In18SiSb6S35 (Pm) | ML-HSEsol | V/N 23.5 Å³/atom
YCuAs2 (I4/mmm, tetragonal) | ML-r2SCAN | V/N 18.8 Å³/atom